{"formula": "BaMgF₄", "sg": "Cmc2₁", "case": "point defect Y_Ba, at the defect's most favorable μ limit", "xc": "ML-r²SCAN with HSE06 band edges", "remark": "further charges may be stable", "energy of defect formation with the Fermi level at the gap centre [eV]": -1.87}
{"formula": "amorphous Co74Sr20Ta6 oxide", "xc": "ML-r²SCAN with HSE06's shift", "remark": "a learned potential made the glass; this method failed a lab check", "estimated optical band gap (Tauc) [eV]": 3.82}
{"formula": "Na2Co7As6F48", "sg": "P-1", "xc": "ML-r²SCAN+U+rVV10", "effective mass of a hole (m*h) [mₑ]": 44}
{"formula": "LaNbO₄", "sg": "P2/m", "xc": "ML-r2SCAN meta-GGA", "electron effective mass [mₑ]": 1.44}
{"formula": "CdFeGaO₄", "sg": "Imma", "xc": "ML-r2SCAN meta-GGA", "bulk elastic modulus [GPa]": 174}
{"formula": "ZnBi₂SnO₆", "sg": "R3", "case": "diffusion of interstitial Zn, ion charge: 2, path: the easiest", "xc": "ML-HSE06 on a learned potential's paths", "migration energy ΔEm [eV]": 0.75}
{"formula": "glassy Se₀.₈₂Sn₀.₀₈Si₀.₀₆Te₀.₀₄", "xc": "ML-r²SCAN+rVV10", "remark": "a learned potential made the glass", "formation energy [eV/atom]": -0.07}
{"formula": "CaCo(CrO₄)₂", "sg": "R-3", "xc": "ML-r²SCAN+U", "shear modulus [GPa]": 32.9}
{"formula": "CaPr₂ScCrO₇", "sg": "P-1", "xc": "ML-r²SCAN+rVV10", "bulk elastic modulus [GPa]": 170}
{"formula": "glassy Te₀.₄₅Ge₀.₂₉Sn₀.₁₆Sb₀.₁", "xc": "ML-r²SCAN+rVV10", "remark": "a learned potential made the glass", "modulus of elasticity [GPa]": 29.5}
{"formula": "LaSbO4", "sg": "C2/c", "xc": "ML-r2SCAN meta-GGA", "effective mass of a hole (m*h) [mₑ]": 3.3}
{"formula": "scheelite-type CaWO₄ (001) deposited on hexagonal Be (10-11)", "xc": "ML-r²SCAN+rVV10", "remark": "this method failed a lab check", "interface separation energy [J/m2]": 1.07}
{"formula": "CuSi9WAu7", "sg": "Aem2", "xc": "ML-r2SCAN meta-GGA", "estimated E_gap [eV]": 0.00}
{"formula": "GeSe", "sg": "P2₁3", "xc": "ML-r2SCAN meta-GGA", "shear modulus [GPa]": 13.8}
{"formula": "Ni8IrO12", "sg": "Fd-3m", "xc": "ML-DFT (PBEsol)", "electrical resistivity at 300 K [micro-ohm cm]": 75}
{"formula": "CaMg₂Cr₃O₁₂", "sg": "R-3", "xc": "ML-HSE06 hybrid DFT", "estimated E_gap [eV]": 4.01}
{"formula": "SnSe₂Cl₂", "sg": "P-1", "case": "(001) slab, from the bulk band edges", "xc": "ML-HSE06 hybrid DFT", "E_vac − E_VBM [eV]": 6.43}
{"formula": "glassy Bi₀.₅₃Zr₀.₃₇Ba₀.₁O₁.₆₄", "xc": "ML-r²SCAN+rVV10", "remark": "a learned potential made the glass", "formation energy [eV/atom]": -2.42}
{"formula": "Ag(111) on Al-ended AlB2(10−14) (aluminium diboride structure)", "xc": "ML-r²SCAN+rVV10", "remark": "this method failed a lab check", "work of interfacial separation per unit area [J/m2]": 1.97}
{"formula": "Au (111) on andalusite-structured Al₂SiO₅ (001)", "xc": "ML-r²SCAN+rVV10 with HSE06 band edges", "Schottky barrier height for electrons [eV]": 4.22}
{"formula": "LiAsTeO₆", "sg": "P4₂nm", "xc": "ML-r²SCAN+rVV10", "bulk elastic modulus [GPa]": 178}
{"formula": "C in the Pt matrix (T = 850 K)", "xc": "ML-r2SCAN meta-GGA", "free energy of solute segregation to grain boundaries [eV]": -0.31}
{"formula": "BiAl0.75Lu0.25O3/LaGaO3 heterostructure on a (001) NaTaO3 substrate", "xc": "an ML model of a dielectric-dependent hybrid+SOC", "remark": "this method failed a lab check", "band offset VBM(BiAl₀.₇₅Lu₀.₂₅O₃) − VBM(LaGaO₃) [eV]": 0.76}
{"formula": "cubic C (100) covered by cubic CdS (100)", "xc": "ML-r²SCAN+rVV10 with HSE06 band edges", "band offset VBM(CdS) − VBM(C) [eV]": -0.13}
{"formula": "glassy silicon tantalum oxynitride (Ta/(Si+Ta) = 0.11, N/(N+O) = 0.13)", "xc": "an ML model of a learned potential", "specific mass [g/cm3]": 2.92}
{"formula": "LaNdO₃", "sg": "Pnma", "case": "(010) slab, from the bulk band edges", "xc": "ML-HSE06 hybrid DFT", "remark": "4f levels left out", "E_vac − E_VBM [eV]": 4.56}
{"formula": "cubic C (110) covered by emplectite BiCuS₂ (100)", "xc": "ML-r²SCAN+rVV10 with HSE06 band edges", "band offset VBM(BiCuS₂) − VBM(C) [eV]": 0.79}
{"formula": "δ-TaNi₃ (010) deposited on tetragonal BaSrTi₂O₆ (100) [perovskite (110)]", "xc": "ML-r²SCAN+rVV10", "remark": "this method failed a lab check", "interface separation energy [J/m2]": 2.20}
{"formula": "amorphous SiO₂/HfO₂ stack with an oxide layer whose cations are 50% samarium and 50% vanadium", "xc": "ML-r2SCAN meta-GGA", "remark": "a learned potential made the glass; this method failed a lab check; the HfO2 is largely crystalline", "ΔVT [V]": -0.288}
{"formula": "P-6m2 WN(0001) on P-3m1 BaMg2As2(0001)", "xc": "ML-r²SCAN+rVV10 with HSE06 band edges", "remark": "this method failed a lab check", "Schottky barrier height for electrons [eV]": 0.18}
{"formula": "Rb5TcO4F2", "sg": "P321", "xc": "ML-r²SCAN+rVV10", "effective mass of a hole (m*h) [mₑ]": 21.3}
{"formula": "AlAs₁₋ₓPₓ (x = 0.5625)/In₀.₇₅Al₀.₁₂₅Ga₀.₁₂₅As on a (001) GaAs substrate", "xc": "ML-HSE06+SOC", "remark": "this method failed a lab check", "band offset VBM(AlAs₀.₄₃₇₅P₀.₅₆₂₅) − VBM(In₀.₇₅Al₀.₁₂₅Ga₀.₁₂₅As) [eV]": -0.92}